Rough figures, taken from calculations and perturbed at random.

The approximate hybrid DFT (HSE06) number for the dopant energy at the interface relative to that in bulk GaAs of Sb_As at the In0.25Ga0.75As/GaAs(001) interface (areal density 1.56 × 10¹⁴ cm⁻²) is about 0.0 eV.
We report the approximate DFT (r2SCAN) dopant energy at the interface relative to that in bulk GaAs for Se in place of As at the interface of Al0.5Ga0.5As on GaAs(001) (0.78×10¹⁴ per cm²) as -0.01 eV.
In this work, the dopant energy at the interface relative to that in bulk GaAs for F_i at the GaAs/Ge(110) heterointerface (areal density 1.46 × 10¹⁴ cm⁻²) at the approximate DFT (r2SCAN) level is -0.1 eV.
The dopant energy at the interface relative to that in bulk In0.5Ga0.5P that approximate DFT (r2SCAN) assigns to Cd substituting for Ga or In at the In0.5Ga0.5P/GaAs(001) interface (areal density 0.78 × 10¹⁴ cm⁻²) is about -0.1 eV.
Estimated segregation energy from bulk Si for substitutional C on Ge or Si sites at the Si/Si0.75Ge0.25(001) heterointerface (areal density 1.66 × 10¹⁴ cm⁻²) (remark: the alloy is an ordered stand-in) (approximate DFT (r2SCAN)): -0.01 eV.
Property: segregation energy from bulk Ge; system: In_Ge or In_Si at the Si0.5Ge0.5/Ge(001) heterointerface (areal density 1.55 × 10¹⁴ cm⁻²) (remark: the alloy is an ordered stand-in); approximate DFT (r2SCAN) value: about 0.00 eV.
